Surrogate-model predictions

- CoGe2(110) on a BaSnO3(110) substrate: ML-r2SCAN+rVV10 (remark: this method failed a lab check: work of separation) work per unit area to separate the interface into two free surfaces 1.79 J/m^2
- Cu3Al(001) on a SnNb2O6(100) substrate: ML-r2SCAN+rVV10 (remark: this method failed a lab check: work of separation) work per unit area to separate the interface into two free surfaces 0.73 J/m^2
- NdB6(111) on an Ag(111) substrate: ML-r2SCAN+rVV10 work per unit area to separate the interface into two free surfaces 1.59 J/m^2
- P4/nmm ZrS(001) on P63/mcm Ti5Si3(10-10): ML-r2SCAN+rVV10 work per unit area to separate the interface into two free surfaces 2.42 J/m^2
- TaB(111)–Pd(111) interface: ML-r2SCAN+rVV10 (remark: this method has passed no lab check, and failed one on pairs that react) reversible work per unit area to separate the interface into two free surfaces 4.55 J/m^2
- AgAuF4(100) on an orthorhombic CaSnO3(010) substrate: ML-r2SCAN+rVV10 work per unit area to separate the interface into two free surfaces 1.2 J/m^2
- ZrSiSe(001) on a CsBr(110) substrate: ML-r2SCAN+rVV10 (remark: this method failed a lab check: work of separation) work per unit area to separate the interface into two free surfaces 0.27 J/m^2
- V3Si(111) on a ZnWO4(110) substrate: ML-r2SCAN+rVV10 (remark: this method failed a lab check: work of separation) work per unit area to separate the interface into two free surfaces 3.36 J/m^2
- CdF2(111)–Mo(110) interface: ML-r2SCAN+rVV10 (remark: this method failed a lab check: a work of adhesion's change between two substrates) reversible work per unit area to separate the interface into two free surfaces 1.36 J/m^2
- FeAl3Si2(001) on a VFeSb(100) substrate: ML-r2SCAN+rVV10 (remark: this method failed a lab check: work of separation) work per unit area to separate the interface into two free surfaces 3.38 J/m^2
- Ba5Ta4O15(0001) on a Ba2SnO4(001) substrate: ML-r2SCAN+rVV10 work per unit area to separate the interface into two free surfaces 0.69 J/m^2
- YPt3(110) on a FeNi3(110) substrate: ML-r2SCAN+rVV10 work per unit area to separate the interface into two free surfaces 3.96 J/m^2
- TiIr3(100) on a cubic La(110) substrate: ML-r2SCAN+rVV10 work per unit area to separate the interface into two free surfaces 3.87 J/m^2
- MgSiAs2(001) on a SiSe2(010) substrate: ML-r2SCAN+rVV10 work per unit area to separate the interface into two free surfaces 0.32 J/m^2
- AuI(001) on a Na2Te(110) substrate: ML-r2SCAN+rVV10 work per unit area to separate the interface into two free surfaces 0.21 J/m^2
- TaO2(101) on a LuNbO4(110) substrate: ML-r2SCAN+rVV10 (remark: this method failed a lab check: work of separation) work per unit area to separate the interface into two free surfaces 1.65 J/m^2
- PdTe(0001) on a TiO2(100) [P4_2/mnm] substrate: ML-r2SCAN+rVV10 (remark: this method failed a lab check: work of separation) work per unit area to separate the interface into two free surfaces 0.47 J/m^2
- CoSi2(111) on a Hf(10-11) substrate: ML-r2SCAN+rVV10 work per unit area to separate the interface into two free surfaces 4.1 J/m^2
- Pd(111) on a Mo2N(101) substrate: ML-r2SCAN+rVV10 work per unit area to separate the interface into two free surfaces 4.76 J/m^2
- Cmcm NiB(010) on Cmcm BaPd(010): ML-r2SCAN+rVV10 work per unit area to separate the interface into two free surfaces 1.35 J/m^2
- Fm-3m TaN(100) on Fm-3m LaMg3(111): ML-r2SCAN+rVV10 work per unit area to separate the interface into two free surfaces 2.08 J/m^2
- LiGa(110) on a LiF(100) substrate: ML-r2SCAN+rVV10 (remark: this method failed a lab check: work of separation) work per unit area to separate the interface into two free surfaces 0.38 J/m^2
- I4/mcm Mo2B(101) on Fm-3m Al(111): ML-r2SCAN+rVV10 work per unit area to separate the interface into two free surfaces 3.82 J/m^2
- Pd3Sn(110) on a ScAl3(111) substrate: ML-r2SCAN+rVV10 work per unit area to separate the interface into two free surfaces 3.42 J/m^2
- In(101) on PtSi(111) (MnP structure): ML-r2SCAN+rVV10 (remark: this method has passed no lab check, and failed one on pairs that react) reversible work per unit area to separate the interface into two free surfaces 1.74 J/m^2
- Ta4N5(100) on a TiSi2(001) [Cmcm] substrate: ML-r2SCAN+rVV10 work per unit area to separate the interface into two free surfaces 2.28 J/m^2
- Fm-3m Al(100) on Fm-3m ZrO2(110): ML-r2SCAN+rVV10 (remark: this method failed a lab check: work of separation) work per unit area to separate the interface into two free surfaces 1.35 J/m^2
- TmTl(110) on a La3TaO7(110) substrate: ML-r2SCAN+rVV10 (remark: this method failed a lab check: work of separation) work per unit area to separate the interface into two free surfaces 1.73 J/m^2
- MoB(110)–Ga(010) interface: ML-r2SCAN+rVV10 (remark: this method has passed no lab check, and failed one on pairs that react) reversible work per unit area to separate the interface into two free surfaces 2.52 J/m^2
- ZrB2(10-11) on a WB2(0001) substrate: ML-r2SCAN+rVV10 work per unit area to separate the interface into two free surfaces 4.77 J/m^2
- Fd-3m TiW(111) [bcc (111)] on P6/mmm ThIr5(11-21): ML-r2SCAN+rVV10 work per unit area to separate the interface into two free surfaces 5.24 J/m^2
- Cr3C(011) on a NiSi2(110) substrate: ML-r2SCAN+rVV10 work per unit area to separate the interface into two free surfaces 4.1 J/m^2